Approximate values: calculated results with some random noise added.

Result for a vertical Mo$_x$W$_{1-x}$S$_2$ (x = 0.75)/WTe$_2$ heterostructure of monolayers (remark: this method failed a lab check: barrier for holes), approximate r2SCAN+rVV10 with HSE06 band edges level, valence band step from the top layer to the bottom layer: about 1.47 eV.
The approximate r2SCAN prediction for the three-dimensional migration energy of Ru migration by the vacancy mechanism in Pt (Fm-3m, fcc, on Pt's site, paired with a vacancy of Pt) (remark: The final single points moved r2SCAN's barrier by -0.27 eV, so it depends on the k-points, or on which electronic state a run finds) is about 1.85 eV.
For diffusion of the S$_{As}$-V$_{As}$ complex in zincblende AlAs (q = -2), the energy of the highest-lying transition state in which the impurity atom moves expected from approximate HSE06 is 2.4 eV.
Checked the approximate r2SCAN E$_{seg}$ (relative to bulk Si$_{0.25}$Ge$_{0.75}$) for Tl_Ge or Tl_Si at the Ge/Si$_{0.25}$Ge$_{0.75}$(001) heterointerface (0.79×10¹⁴ per cm²) (remark: the alloy is an ordered stand-in) and got -0.09 eV.
The short answer is that the approximate r2SCAN energy of the highest-lying transition state in which the impurity atom moves for diffusion of the Sn$_{In}$-V$_{In}$ complex in bixbyite In$_2$O$_3$ (q = -2) is about 2.57 eV.
The table lists the approximate r2SCAN+rVV10 with HSE06 band edges electron Schottky barrier for an Im$\bar{3}$m Nb(110)/Cmcm Ta$_3$N$_5$(001) Schottky contact (remark: this method failed a lab check: a barrier's change between two metals on one substrate) as about 0.07 eV.
Q: What is the approximate HSE06 metastable E(+5/+4) - E$_{VBM}$ for N on O's site next to interstitial H in rutile SnO2 (P42/mnm) (remark: N_O–H_i(+5) may not be converged; the host may rearrange around N_O–H_i(+5))? A: about 0.10 eV.
Estimated upper limit on E$_{mig}$ for 3D diffusion for Si hopping between interstitial positions in wurtzite AlN (q = +4) (remark: r2SCAN's barrier changed by +0.40 eV from the smaller supercell to the larger, so it may not be converged in the cell's size) (approximate r2SCAN): 3.00 eV.
The value we adopt for the approximate r2SCAN three-dimensional migration energy of Sb migration by the interstitial mechanism in Al2O3 (R-3c, corundum, charge -1) (remark: In r2SCAN a form with the displaced host atom further from the guest, or the host further rearranged, lies up to 0.2 eV below the lowest compact form) is 1.16 eV.
